# ML estimates for real and hypothetical materials (not first-principles results)

According to ML-r2SCAN meta-GGA, the (1 1 1) surface of B3RhO6 (space group Ia-3) has an ionization potential of 6.41 eV.
At the ML-r2SCAN+rVV10 level, the (010) surface of Li6AsN (space group Cmcm) shows an ionization potential of 2.98 eV.
According to ML-r2SCAN+rVV10, the (001) surface of Sr5Ta2O10 (space group P21) has an ionization potential of 3.67 eV.
According to ML-r2SCAN meta-GGA, the (1 0 1) surface of bismuth sulfide (space group Pnma) has an ionization potential of 6.01 eV.
At the ML-r2SCAN+rVV10 level, the (11-20) surface of beryllium phosphide (space group P63mc) shows an ionization potential of 5.15 eV.
According to ML-r2SCAN+rVV10, the (0 0 1) surface of ScZnIn15Ga7As7Se25 (space group P-1) has an ionization potential of 5.76 eV.
At the ML-r2SCAN meta-GGA level, the (1 1 0) surface of lithium metaphosphate (space group C2/c) shows an ionization potential of 7.83 eV.
According to ML-r2SCAN meta-GGA, the (1 1 -3) surface of Y2ZnSiO6 (space group P21/c) has an ionization potential of 6.36 eV.
According to ML-r2SCAN+rVV10, the (0 1 0) surface of Cd2AuInTe4 (space group Pmn21) has an ionization potential of 5.24 eV.
At the ML-r2SCAN+rVV10 level, the (0001) surface of lanthanum lutetium oxide (space group R-3) shows an ionization potential of 3.40 eV.
At the ML-r2SCAN meta-GGA level, the (010) surface of CaV2O6 (space group Pbcn) shows an ionization potential of 7.95 eV.
According to ML-r2SCAN meta-GGA, the (0 1 0) surface of CuHg2SrO4 (space group P2/c) has an ionization potential of 4.98 eV.
At the ML-r2SCAN meta-GGA level, the (0 1 0) surface of Ba4CaBiSi8Ac4O28 (space group Fmm2) shows an ionization potential of 3.44 eV.
According to ML-r2SCAN+rVV10, the (1 3 0) surface of BaSrCaSb2 (space group Cmc21) has an ionization potential of 3.33 eV.
At the ML-r2SCAN meta-GGA level, the (2 2 -1) surface of iridium diphosphide (space group C2/c) shows an ionization potential of 5.31 eV.
According to ML-r2SCAN meta-GGA, the (31-42) surface of LuInO3 (space group R-3) has an ionization potential of 5.45 eV.
According to ML-r2SCAN meta-GGA, the (1 1 -1) surface of K3AuO2 (space group C2/c) has an ionization potential of 2.39 eV.
According to ML-r2SCAN meta-GGA, the (201) surface of Ca2SiB2O7 (space group P-421m) has an ionization potential of 6.23 eV.
At the ML-r2SCAN+rVV10 level, the (100) surface of Na2PrIO6 (space group P21/c) (remark: 4f levels left out) shows an ionization potential of 5.48 eV.
At the ML-r2SCAN meta-GGA level, the (11-20) surface of SrPdO3 (space group P63cm) shows an ionization potential of 4.41 eV.
According to ML-r2SCAN meta-GGA, the (1 1 -1) surface of LiY2CuSe4 (space group P2/m) has an ionization potential of 4.93 eV.
According to ML-r2SCAN+rVV10, the (0 0 1) surface of KAl6Cd3NO15 (space group P21/c) has an ionization potential of 5.38 eV.
At the ML-r2SCAN+rVV10 level, the (0 1 0) surface of CsAuO2 (space group Pmmm) shows an ionization potential of 2.48 eV.
According to ML-r2SCAN+rVV10, the (01-14) surface of Ac2TeS2 (space group P-3m1) has an ionization potential of 5.07 eV.
At the ML-r2SCAN meta-GGA level, the (010) surface of Ca3VN3 (space group Cmcm) shows an ionization potential of 2.24 eV.
According to ML-r2SCAN meta-GGA, the (001) surface of Na4RuO4 (space group I4/m) has an ionization potential of 3.17 eV.
According to ML-r2SCAN meta-GGA, the (1 1 2) surface of scheelite-type sodium perrhenate has an ionization potential of 8.21 eV.
At the ML-r2SCAN+rVV10 level, the (0 1 0) surface of SbPO5 (space group P212121) shows an ionization potential of 9.18 eV.
According to ML-r2SCAN+rVV10, the (0001) surface of Ba2P3O9I (space group P-3) has an ionization potential of 7.03 eV.
At the ML-r2SCAN meta-GGA level, the (1 1 2) surface of Li3InF6 (space group P21/c) shows an ionization potential of 8.73 eV.
At the ML-r2SCAN+rVV10 level, the (1 0 1) surface of cadmium hydroxide (space group P212121) shows an ionization potential of 6.08 eV.
According to ML-r2SCAN meta-GGA, the (0 1 0) surface of PrScSiO5 (space group P-1) (remark: 4f levels left out) has an ionization potential of 6.66 eV.